# Learned estimates of DFT results for real and hypothetical materials

Q: What does ML-r2SCAN+U give for CrMn₁₅O₄Sb₁₇ in No. 162?
A: The enthalpy of formation is -0.45 eV per atom.